Surrogate-model predictions

Within ML-predicted r2SCAN, I migration by the vacancy mechanism in SiC in P63mc (4H, on Si's site, paired with a vacancy of Si, charge +3) is found to have a migration barrier of 6.1 eV.